Crystal & Method & Remark & Schottky barrier height for electrons [eV] \\
\hline
tetragonal Ga$_2$Te$_5$(101) covered by tetragonal ZrAl$_3$(001) & ML-r2SCAN+rVV10 with HSE06 band edges & this method failed a lab check & 0.66 \\
Pm-3m BaMoO3(111) on R-3 ZnTiO3(0001) & ML-r2SCAN+rVV10 with HSE06 band edges & this method failed a lab check & 0.48 \\
trigonal GeO$_2$(10-10) covered by cubic LuRh$_2$(111) & ML-r2SCAN+rVV10 with HSE06 band edges & this method failed a lab check & 0.84 \\
tetragonal ZnSnAs$_2$(110) covered by monoclinic MoO$_2$(10-1) & ML-r2SCAN+rVV10 with HSE06 band edges & this method failed a lab check & 0.31 \\
scheelite CaWO$_4$(001) covered by cubic V$_3$Sn(111) & ML-r2SCAN+rVV10 with HSE06 band edges & this method failed a lab check & 0.87 \\
cubic PbSe(100) covered by B2 TiTc(110) & ML-r2SCAN+rVV10 with HSE06 band edges & this method failed a lab check & -0.13 \\
orthorhombic SrCaSi(001) covered by rock-salt ErAs(100) & ML-r2SCAN+rVV10 with HSE06 band edges & this method failed a lab check; 4f levels left out & 0.74 \\
orthorhombic InS(010) covered by hexagonal Ti$_2$AlC(0001) & ML-r2SCAN+rVV10 with HSE06 band edges & this method failed a lab check & 0.80 \\